## orthorhombic Ga2 Si1 Sr1 Ta1 (Imm2)
ML-r²SCAN results
plasma energy: 3.40 eV

## NdLuSc2O6 (Pmc21)
ML-HSE06 results
remark: 4f levels left out
predicted E_gap: 6.23 eV

## HfO₂-In₂O₃-Ta₂O₅ glass (22.4 mol% In₂O₃ and 5.8 mol% Ta₂O₅, balance HfO₂)
ML-r²SCAN with HSE06's shift results
remark: a learned potential made the glass; this method failed a lab check
predicted optical band gap E_g from the Tauc plot: 4.26 eV

## film of TaB₂ on AlN(0001̄)
ML-r²SCAN results
specific interfacial energy: 1.58 J/m²